Predictions of a model fitted to DFT

Crystal; Theory; Remark; Modulus of elasticity [GPa]
glassy SiLaTiOx (Si:La:Ti = 48:43:9); ML-r2SCAN+rVV10; a learned potential made the glass; 77
glassy Zr–N–H (52 at.% Zr, 9 at.% N and 39 at.% H, ρ = 1.175 g/cm³); ML-r2SCAN+rVV10; a learned potential made the glass; 73
glassy boron lutetium yttrium oxide (Lu/(B+Lu+Y) = 0.24, Y/(B+Lu+Y) = 0.15); ML-r2SCAN+rVV10; a learned potential made the glass; 80
amorphous Ge24Si5Se48Te23; ML-r2SCAN+rVV10; a learned potential made the glass; 16.2